Surrogate-model predictions

estimated r²SCAN+rVV10 run on Ni(100)/LuS(100) interface finished: work of separation = 2.73 J/m²
estimated r²SCAN+rVV10 run on Fe(110)/AgSbF6(110) interface (remark: this method failed a lab check: work of separation) finished: work of separation = 1.16 J/m²
estimated r²SCAN+rVV10 run on TaC(100)/BP(100) interface (remark: this method failed a lab check: work of separation) finished: work of separation = 3.07 J/m²
estimated r²SCAN+rVV10 run on Nb3Al2C(110)/LaOF(100) interface (remark: this method failed a lab check: work of separation) finished: work of separation = 1.47 J/m²
estimated r²SCAN+rVV10 run on Ti2AlC(0001)/tetragonal ZrO2(001) interface (remark: this method failed a lab check: work of separation) finished: work of separation = 3.34 J/m²
estimated r²SCAN+rVV10 run on I4/m Nb5Se4(100) on Fm-3m NaF(100) (remark: this method failed a lab check: work of separation) finished: work of separation = 0.1 J/m²
estimated r²SCAN+rVV10 run on β-MoTe2(001)/LaSeF(0001) interface (remark: this method failed a lab check: work of separation) finished: work of separation = 0.39 J/m²
estimated r²SCAN+rVV10 run on I4/mmm Gd2BiO2(103) on F-43m GaSb(110) (remark: this method failed a lab check: work of separation) finished: work of separation = 0.79 J/m²
estimated r²SCAN+rVV10 run on C2/m TaSb2(20-1) on Im-3m Nb(110) finished: work of separation = 2.8 J/m²
estimated r²SCAN+rVV10 run on InBi(001)/Mg2PN3(100) interface (remark: this method failed a lab check: work of separation) finished: work of separation = 0.48 J/m²
estimated r²SCAN+rVV10 run on Li(110)/KErTe2(10-14) interface (remark: this method failed a lab check: work of separation) finished: work of separation = 0.9 J/m²
estimated r²SCAN+rVV10 run on Cmcm CrB(111) on I4/mmm In(101) finished: work of separation = 1.98 J/m²